Estimates only: a machine-learned model predicted what each named method would give, and no value below is a calculation or measurement. Some random noise has been added.

Estimated r2SCAN relaxed work of adhesion for the Nb(110)/HfN(110) (rock salt type) stack with P at a dose of 4.6e14 cm^-2 between the layers (remark: not checked against measurements): 2.13 J m-2.
This section concerns Mn on Si's site next to Sn on Si's site in diamond cubic Si (Fd-3m), whose binding energy (positive if they attract) (between neutral defects) in estimated HSE06 is 0.1 eV.
For the binding energy (positive if they attract) (between neutral defects) of Y on Si's site next to interstitial Sc in diamond cubic Si (Fd-3m), estimated HSE06 yields about 2.3 eV.
The incremental interstitial binding energy for one Ni atom in an interstitial position attached to a vacant site bordered by two Te in substitutional positions in Ge (remark: all defects neutral), according to estimated HSE06, is 2.5 eV.
For the binding energy Eb (neutral pair from neutral constituents, isolated defects minus complex) for S on C's site next to interstitial Ta in 3C-SiC (F-43m), the estimated HSE06 value is -0.04 eV.
Result for interstitial Zn located at the Si(111)/Hf₃Si₂ boundary (remark: an idealized interface), estimated r2SCAN level, segregation energy (minimum dopant energy over interface sites minus its energy within the semiconductor): about -2.1 eV.
If estimated HSE06 is used for interstitial Cu adjacent to substitutional Si on the O site in wurtzite beryllia (P63mc), the resulting association energy for neutral pair from neutral constituents (isolated defects minus complex) is 5.0 eV.
Density functional theory with estimated HSE06 puts the binding energy of the complex for neutral pair from neutral constituents (positive if bound) for La on Sc's site next to interstitial Nb in cubic Sc2O3 (Ia-3) at about 0.2 eV.
For Se occupying one Ge site at the boundary between Ge(110) and a film of Li (bcc) (remark: an idealized interface), we find the estimated r2SCAN energy of segregation (dopant at the optimal interface site minus dopant in the semiconductor) to be about -3.3 eV.
Using estimated HSE06, we find that the pairing energy (energy cost of separating the pair) for neutral defects for an Al–W defect pair (Al<sub>i</sub>–W<sub>i</sub>) in rhombohedral perovskite LaAlO<sub>3</sub> is 1.1 eV.
For a system consisting of the Au(001)/YF₃(111) (β-YF3 type) stack with 11.8 Cl atoms per square nanometre between the layers (remark: this method failed a lab check: a work of adhesion's change between two substrates), the estimated r2SCAN+rVV10 interfacial work of separation (both surfaces relaxed, impurity retained by the one that binds it more strongly) is 0.56 J m-2.
